ML estimates for real and hypothetical materials (not simulated directly)

ML-DFT (r2SCAN) predicts that Li3Zn4VS8 (P-4) has an electron band mass of 3.1 m_0.

ML-r2SCAN+U predicts that BaYbFe2N6 (P63cm) has an electron band mass of 3.8 m_0.

ML-r2SCAN+rVV10 predicts that Fr2LiLaCl6 (Fm-3m) has an electron band mass of 13.1 m_0.

ML-DFT (r2SCAN) predicts that Mg7BRhPb2O14 (P21/c) has an electron band mass of 0.52 m_0.

ML-DFT (r2SCAN) gives Ca(BF4)2 (P-1) an electron band mass of 0.71 m_0.

ML-DFT (r2SCAN) predicts that Ba2HgF6 (P-1) has an electron band mass of 0.86 m_0.

ML-DFT (r2SCAN) gives Cs3Be2PaO6 (P1) an electron band mass of 12.4 m_0.

ML-r2SCAN+rVV10 gives Nd3CuSnS7 (P63) an electron band mass of 0.97 m_0.

ML-r2SCAN+rVV10 gives RbLuSe2 (R-3m) an electron band mass of 0.48 m_0.

ML-r2SCAN+rVV10 gives Rb2ZnSnTe4 (I-42m) an electron band mass of 0.34 m_0.

ML-r2SCAN+rVV10 predicts that Pb3CuU2S9 (Cm) has an electron band mass of 10.7 m_0.

ML-DFT (r2SCAN) predicts that Au(AsF6)F (Imma) has an electron band mass of 3.9 m_0.

ML-DFT (r2SCAN) predicts that SrAlBO4 (Cm) has an electron band mass of 0.52 m_0.

ML-DFT (r2SCAN) gives Sc8Ti16O49 (C2/m) an electron band mass of 9.2 m_0.

ML-r2SCAN+rVV10 gives In3CuSn2IBr9 (I4/mmm) an electron band mass of 0.39 m_0.

ML-DFT (r2SCAN) gives Cs2Se2O7 (P21) an electron band mass of 0.78 m_0.